Crystal	Functional	Remark	W_sep [J/m^2]
I4/mmm RbAgO(110) on top of Fm-3m Cs2PtCl6(111)	ML-r2SCAN+rVV10	this method failed a lab check	0.3
P-3m1 HfS2(0001) on top of Fm-3m HfO2(110), lattice match 2	ML-r2SCAN+rVV10	this method failed a lab check	0.5
Pnma CaZrO3(010) on top of Fd-3m Si(110), lattice match 3	ML-r2SCAN+rVV10	this method failed a lab check	1.5
Pm-3m BaSnO3(100) on top of P-3m1 Pr2O2S(0001), lattice match 2	ML-r2SCAN+rVV10	this method failed a lab check	1.4